Estimates, from a fitted model

ML-estimated transverse sound speed [m/s]:
HfPRh 3006
Ti0.85Al0.15B1.97 7331
Ag0.52Cu0.48InTe2 1671
SnBa2 1523
Cd3AsP 1956
ordered Si0.75Sn0.25Te 1749
Ba0.92Ni4Sb4.7Sn7.3 2363
Cs0.05Fe2.95S (I-4, tetragonal) 2524
Cu2Ga0.13Ge0.87Se3 2029
MgDy6Si2H2S15 2662
Cr0.24Pt0.76 2285
Co1.91Gd0.96Bi0.04P2 3199
NaAlS6Si2 2749
BiNb2Ta3Se10 2009
Ba2GeH2O5 2314
Mg1.4Ba0.6Si0.44Sn0.55Bi0.01 2823
Mo2Mg (Fd-3m, cubic) 2945
Sc0.9Tm0.1 2869
Ru4Sb5.99Sn6.01 (Im-3, cubic) 2549
Ti3GaCO 4509
NdNi3S4 2797
Ir0.6Co0.4 3030
BrLiO3 2325